| compound | symmetry | system | theory | remark | charge-state transition level (1+/0) under the CBM [eV] |
|---|---|---|---|---|---|
| cobalt triarsenide | No. 204 | tellurium atom occupying an arsenic lattice site | ML-r2SCAN with HSE06 band edges | further charges may be stable | 0.06 |
| palladium diphosphide | No. 15 | sulfur atom occupying a phosphorus lattice site | ML-hybrid DFT (HSE06) | further charges may be stable | 0.01 |
| Cu$_2$HgSiTe$_3$S | No. 8 | magnesium atom occupying a copper lattice site | ML-r2SCAN+rVV10 with HSE06 band edges | further charges may be stable | 0.02 |
| Y8Mg9InP15 | Pmmn | P vacancy | ML-DD-RSH-CAM | further charges may be stable | 0.01 |
| LaYMo$_2$O$_9$ | No. 146 | interstitial hydrogen | ML-r2SCAN with HSE06 band edges | further charges may be stable | 1.32 |
| LiScSe2 | P-3m1 | Zr on Sc's site | ML-hybrid DFT (HSE06) | further charges may be stable | 0.22 |
| Ag$_2$ScAsSe$_4$ | No. 5 | cerium atom occupying a silver lattice site | ML-r2SCAN with HSE06 band edges | further charges may be stable | 0.09 |
| Mg$_2$Si$_2$AsN$_3$ | No. 5 | oxygen atom occupying an arsenic lattice site | ML-hybrid DFT (HSE06) | further charges may be stable | 1.32 |
| LiBa2TcN4 | P21/m | interstitial Tc | ML-hybrid DFT (HSE06) | further charges may be stable | 0.46 |
| Be$_2$Al$_3$BS$_8$ | No. 1 | silicon atom occupying a boron lattice site | ML-r2SCAN+rVV10 with HSE06 band edges | further charges may be stable | 0.65 |
| HgZn$_3$Se$_4$ | No. 115 | selenium-on-mercury antisite defect | ML-DD-RSH-CAM | further charges may be stable | 1.38 |
| Ag$_2$CdGeSe$_4$ | No. 121 | chlorine atom occupying a selenium lattice site | ML-hybrid DFT (HSE06) | further charges may be stable | 0.00 |
| TeSe4 | P2/m | Se on Te's site | ML-hybrid DFT (HSE06) | further charges may be stable | 0.82 |
| Bi$_2$Si$_3$O$_9$ | No. 176 | samarium atom occupying a bismuth lattice site | ML-r2SCAN with HSE06 band edges | further charges may be stable; 4f levels left out | 4.73 |
| MgCdTe2 | I-42d | Sm on Cd's site | ML-DD-RSH-CAM | further charges may be stable; 4f levels left out | 0.29 |
| CaGeO3 | P-1 | As on Ge's site | ML-hybrid DFT (HSE06) | further charges may be stable | 1.54 |